Surrogate-model predictions

compound & method & remark & work of separation [J/m2] \\
\hline
hexagonal InGaO$_{3}$ (10$\bar{1}$2) with a tetragonal Ti$_{5}$Si$_{4}$ (101) overlayer & surrogate r²SCAN+rVV10 & this method failed a lab check: work of separation & 2.7 \\